Q: What does ML-r²SCAN+rVV10 give for amorphous Si54H46 at 2.053 g/cm³ (remark: a learned potential made the glass)?
A: The formation energy is 0.2 eV/atom.

Task: estimate the ML-r²SCAN+rVV10 result for amorphous Si50Ta40S10 oxide (remark: a learned potential made the glass).
Answer: formation energy -2.9 eV/atom

Task: estimate the ML-r²SCAN+rVV10 result for non-crystalline Al₂₄La₂₃O₁₈N₃₅ (remark: a learned potential made the glass).
Answer: formation energy -2.1 eV/atom

Task: estimate the ML-r²SCAN+rVV10 result for non-crystalline Hf₂₉.₆Al₉.₄O₃₆.₆N₂₄.₄ (remark: a learned potential made the glass).
Answer: formation energy -2.8 eV/atom